Estimated by a model fitted to DFT

* polar orthorhombic HfO2, Sn occupying one Hf site and O occupying one Hf site on neighbouring sites: surrogate HSE06 association energy for O_Hf(+1) + Sn_Hf(0) → O_Hf–Sn_Hf(+1) 0.4 eV
* 4H-SiC, single Ti atom replacing C and interstitial Fe side by side: estimated HSE06 complex binding energy with E_F at the conduction band's bottom 0.79 eV
* theta-Al2O3 in C2/m, complex of niobium at an aluminum site and silicon at an aluminum site: ML-estimated HSE06 pair binding energy at total charge -2 0.55 eV